Output of a DFT surrogate for materials that may not exist (not calculations)

| crystal | symmetry | case | theory | work function Φ [eV] |
|---|---|---|---|---|
| MgIn2Ni3Pt4 | I4/mmm | (001) face | ML-r2SCAN meta-GGA | 4.17 |